Ta6GePd [No. 200]
functional: ML-r2SCAN
ΔE_f: -0.2 eV atom⁻¹

Ba0.5Pb0.5Ti0.75Ge0.25O3–LaScO3 heterointerface (substrate: SrHf0.5Ti0.5O3(001))
functional: an ML model of a dielectric-dependent hybrid + spin-orbit coupling
remark: this method failed a lab check
CBO (LaScO3 relative to Ba0.5Pb0.5Ti0.75Ge0.25O3): 2.8 eV

GdCu5 [P6/mmm]
functional: ML-r2SCAN
ΔE_f: -0.2 eV atom⁻¹

Y5Mn4Ni2GeRh20 [No. 123]
functional: ML-r²SCAN, from the Fermi surface
direction-averaged plasma frequency: 3.3 eV

Hf8Sc5Co10PtRh2 [No. 123]
functional: ML-r2SCAN
estimated electronic band gap: 0.0 eV

a-Sn-Si-B-O (cation ratio Sn:Si:B = 49:39:12)
functional: ML-r²SCAN+rVV10
remark: a learned potential made the glass
ΔE_f: -2.2 eV atom⁻¹

K3CoO4 [No. 182]
functional: ML-G0W0 with spin-orbit coupling
estimated electronic band gap: 3.3 eV

TbGaO3 [No. 167]
functional: ML-r²SCANh
remark: without LO-TO splitting
highest phonon wavenumber at q = 0 (without LO–TO splitting): 721 cm-1

Ge8H13NS3 [P-1]
functional: ML-r²SCAN+rVV10
m_e*: 1.1 m₀

Ca2Ge(011)/HfS3(001) stack
functional: ML-r²SCAN+rVV10
remark: this method failed a lab check
ideal work of separation: 1.3 J/m²

Pm-3m LuMg(100) on Fm-3m TiC(100)
functional: ML-r²SCAN+rVV10
remark: this method failed a lab check
ideal work of separation: 2.8 J/m²

K2PuF7 [No. 15]
functional: ML-r²SCAN+U
hole effective mass m_h*: 28 m₀

CaNiSi2 (11-22) [No. 194]
functional: ML-r²SCAN+rVV10
surface energy γ: 1.4 J/m²

SrGeN2 (010) [No. 33]
functional: ML-PBEsol
surface energy γ: 1.2 J/m²

amorphous arsenic-phosphorus-selenium-sulfur (3 at.% As, 30 at.% P, 41 at.% Se and 26 at.% S)
functional: ML-r²SCAN with HSE06's shift
remark: a learned potential made the glass; this method failed a lab check
estimated Tauc-plot optical bandgap: 1.9 eV

Ni7Cu4O [No. 2]
functional: ML-r2SCAN
plasma frequency: 3.2 eV